{"formula": "KCa3La3Ga4Ni12Pd", "sg": "P-6", "xc": "ML-r2SCAN meta-GGA", "cohesive energy [eV/atom]": 4.09}
{"formula": "Ga4NaCs3Te6", "sg": "C2/m, no. 12", "xc": "ML-r2SCAN meta-GGA", "cohesive energy [eV/atom]": 2.87}
{"formula": "MgBa3Se4", "sg": "Cmmm, no. 65", "xc": "ML-r2SCAN+rVV10", "cohesive energy [eV/atom]": 4.48}
{"formula": "YCoCu3Ge12Rh10", "sg": "Amm2", "xc": "ML-r2SCAN meta-GGA", "cohesive energy [eV/atom]": 5.00}
{"formula": "Al12Ca", "sg": "P63/m, no. 176", "xc": "ML-r2SCAN meta-GGA", "cohesive energy [eV/atom]": 3.47}
{"formula": "Zr3PdGe4", "sg": "Immm", "xc": "ML-r2SCAN+rVV10", "cohesive energy [eV/atom]": 5.61}
{"formula": "Hf2Sc4Al2Si2SnO19", "sg": "Pnma, no. 62", "xc": "ML-r2SCAN meta-GGA", "cohesive energy [eV/atom]": 6.79}
{"formula": "NiSc3Se8", "sg": "C2/m", "xc": "ML-r2SCAN+rVV10", "cohesive energy [eV/atom]": 4.46}
{"formula": "AgRb2LiTe2", "sg": "Ibam, no. 72", "xc": "ML-r2SCAN+rVV10", "cohesive energy [eV/atom]": 2.85}
{"formula": "Zn2TiSnN4", "sg": "Pmn21", "xc": "ML-r2SCAN meta-GGA", "cohesive energy [eV/atom]": 4.33}
{"formula": "Pd2LiF", "sg": "P21, no. 4", "xc": "ML-r2SCAN+rVV10", "cohesive energy [eV/atom]": 3.94}
{"formula": "BaLaAlO3F2", "sg": "P63/m, no. 176", "xc": "ML-r2SCAN meta-GGA", "cohesive energy [eV/atom]": 6.23}
{"formula": "NiPd2", "sg": "C2/m, no. 12", "xc": "ML-r2SCAN meta-GGA", "cohesive energy [eV/atom]": 4.27}
{"formula": "CdLi4Ge2Se3S4", "sg": "C2, no. 5", "xc": "ML-r2SCAN+rVV10", "cohesive energy [eV/atom]": 3.54}
{"formula": "dihafnium nitride (Hf2N)", "sg": "I4/mmm, no. 139", "xc": "ML-r2SCAN meta-GGA", "cohesive energy [eV/atom]": 7.16}
{"formula": "La2Ga9Pt3Rh3Au", "sg": "R-3m", "xc": "ML-r2SCAN meta-GGA", "cohesive energy [eV/atom]": 4.69}